CaBa2As2 (I4/mmm), (101) surface, from the bulk band edges; ML-hybrid DFT (HSE06); electron affinity (EA): 1.66 eV
Ba4Mn3FeF16 (I4/mcm), (110) surface, from the bulk band edges; ML-r2SCAN+U; electron affinity (EA): 2.15 eV